Rough figures, taken from calculations and perturbed at random.

The value we adopt for the approximate PBE0 (0/1−) level relative to the valence band maximum of B on Al's site next to interstitial N in wurtzite AlN (P63mc) is about 3.46 eV.
With approximate hybrid DFT (HSE06), the binding energy E_b (> 0 is attractive) for (Al_Hf–F_O)^0 formed from Al_Hf^1- + F_O^1+ for an Al-on-Hf substitution adjacent to a F-on-O substitution in ordered Hf0.5Zr0.5O2 (Pc, #7, alloy with ordered site occupancy) is about 0.56 eV.
Here the 3D migration energy barrier E_m for As_i migration in rutile SnO2 (P4_2/mnm, #136, q=+3) (remark: r2SCAN's barrier changed by -0.36 eV from the smaller supercell to the larger, so it may not be converged in the cell's size) is given by approximate DFT (r2SCAN) as about 1.25 eV.
If you need the segregation energy relative to bulk silicon for C replacing Ge or Si at the interface between Ge and the Si(111) substrate (0.65 x 10^14 cm^-2), approximate DFT (r2SCAN) gives about -0.07 eV.
For magnesium sitting on gallium or indium sites where the In0.25Ga0.75N layer meets the underlying GaN(0001) (2.85 x 10^14 cm^-2), the interface segregation energy with respect to a bulk-like site in In0.25Ga0.75N at the approximate DFT (r2SCAN) level of theory is 0.00 eV.
For an oxygen–zirconium divacancy in monoclinic ZrO2 (P2_1/c, #14) (remark: v_Zr can rearrange into a lower defect), the approximate DFT (r2SCAN) binding energy E_b (> 0 is attractive) for (V_O–V_Zr)^2- formed from V_O^2+ + V_Zr^4- is about 3.2 eV.
The table lists the approximate DFT (r2SCAN) 3D migration energy barrier E_m for diffusion of the As_N-V_N complex in rock-salt ZrN (Fm-3m, #225) as about 3.2 eV.
Method: approximate hybrid DFT (HSE06); property: (3+/2+) level relative to the valence band maximum; structure: an Ag-on-Zn substitution adjacent to a N-on-O substitution in wurtzite ZnO; value: about 0.38 eV.
Turning to diffusion of the Ag_Pt-V_Pt complex in fcc Pt (Fm-3m, #225), the approximate DFT (r2SCAN) impurity-vacancy binding energy (positive for attraction) amounts to -0.1 eV.
We consider P substituting for Si in the film (site 24, 7 Ti and 2 Si neighbors) of the amorphous Ti0.50Si0.50/Si contact (wide sample 6), for which the approximate r2SCAN (Ansatz, unrelaxed, k points: 3) electron Schottky barrier shift Δφ_Bn is -0.1 eV.
The entry for He_i migration in orthorhombic YF3 (Pnma, #62, q=0) records the approximate DFT (r2SCAN) migration barrier along [0 1 0] as about 0.6 eV.
In the approximate DFT (r2SCAN) description of aluminum occupying Ge or Si lattice sites at the interface of Si0.75Ge0.25 on (001)-oriented silicon (1.69 x 10^14 cm^-2) (remark: the alloy is an ordered stand-in), the segregation energy relative to bulk silicon is about -0.22 eV.
Within approximate hybrid DFT (HSE06), the 3D migration energy barrier E_m for N migration by the vacancy mechanism in AlAs (F-43m, zinc-blende, on As's site, paired with a vacancy of As, charge -1) comes to 2.3 eV.
With approximate r2SCAN+rVV10, the ideal work of separation (W_sep) for Ba2SnO4(001) on cubic GeTe(100) is 0.72 J/m^2.
Question: For a substitutional Al impurity adjacent to a substitutional C impurity in c-Si, what is the ΔE relative to the closest pair (lowest found, q = -1, d = 3.85 Å) in approximate DFT (r2SCAN)? Answer: 0.70 eV.
Note on P on Si's site next to interstitial O in α-quartz SiO2 (P3221): binding energy E_b (> 0 is attractive) for (P_Si–O_i)^0 formed from P_Si^1+ + O_i^1- with approximate PBE0 is 1.8 eV.
Entry for a Σ19(116) grain boundary in Cu, second form, with C in hole 3 and C for its roomy atom and its tight atom taken out: approximate DFT (r2SCAN) segregation energy normalised per defect = about -1.28 eV.
Approximate hybrid DFT (HSE06) predicts the binding energy E_b (> 0 is attractive) for neutral pair from neutral constituents for a B-on-Si substitution adjacent to an O vacancy in quartz (SiO2) (P3_221, #154) to be about 3.43 eV.
